Surrogate-model predictions

[estimated r2SCAN+rVV10] film of hexagonal Be(10-11) on cubic Ti3AlN(100): ideal work of separation = 2.9 J/m2
[estimated r2SCAN+rVV10] film of tetragonal W2B(001) on tetragonal CoPt(001): ideal work of separation = 6.43 J/m2
[estimated r2SCAN+rVV10] film of cubic NbFeSb(110) on cubic BaSnO3(100): ideal work of separation = 2.3 J/m2
[estimated r2SCAN+rVV10] CaF2(111) (fluorite structure) with a Sc(0001) overlayer (remark: this method failed a lab check: a work of adhesion's change between two substrates): ideal work of separation = 0.75 J/m2
[estimated r2SCAN+rVV10] film of orthorhombic SrBi2Ta2O9(100) on cubic MgAl2O4(100): ideal work of separation = 3.83 J/m2
[estimated r2SCAN+rVV10] I4/mmm Y2BiO2(103) on Fm-3m Rh(110): ideal work of separation = 2.37 J/m2
[estimated r2SCAN+rVV10] film of cubic RuSe2(100) on orthorhombic KNbO3(100): ideal work of separation = 0.36 J/m2
[estimated r2SCAN+rVV10] film of cubic ScAl3(110) on cubic Ca(110): ideal work of separation = 1.75 J/m2
[estimated r2SCAN+rVV10] Fddd TiSi2(001) on P4/nmm PrOI(001) (remark: this method failed a lab check: work of separation): ideal work of separation = 0.33 J/m2
[estimated r2SCAN+rVV10] film of cubic RuSe2(100) on cubic CdS(100): ideal work of separation = 0.97 J/m2
[estimated r2SCAN+rVV10] film of cubic ScPt(110) on trigonal CaZn2As2(10-11) (remark: this method failed a lab check: work of separation): ideal work of separation = 1.27 J/m2
[estimated r2SCAN+rVV10] film of monoclinic Co2Al9(101) on cubic PtSn2(111): ideal work of separation = 1.88 J/m2
[estimated r2SCAN+rVV10] film of cubic LuRh2(111) on cubic SiC2N4(111) (remark: this method failed a lab check: work of separation): ideal work of separation = 1.96 J/m2
[estimated r2SCAN+rVV10] film of tetragonal CuAl2(211) on tetragonal Ta2B(211): ideal work of separation = 3.99 J/m2
[estimated r2SCAN+rVV10] film of trigonal Sc2C(0001) on cubic GaAs(110) (remark: this method failed a lab check: work of separation): ideal work of separation = 2.39 J/m2
[estimated r2SCAN+rVV10] film of tetragonal WB(001) on trigonal SnS2(0001) (remark: this method failed a lab check: work of separation): ideal work of separation = 1.36 J/m2